Estimates from a network trained on simulations for possibly hypothetical materials (not calculations)

We ran ML-DFT (r2SCAN) on a single silver impurity atom in V in No. 223 and found that its impurity solution energy relative to its pure element is 0.88 eV.
When K10Te4Se6O35 in P1 is calculated with ML-PBE0, the static relative permittivity is 8.1.
When Y2Al4Cu2Ru in P63/mmc is calculated with ML-DFT (r2SCAN), the shear elastic modulus is 62 GPa.
When Gd3Y6SeS2 in No. 12 is calculated with ML-r²SCAN+rVV10, the ωp is 1.70 eV.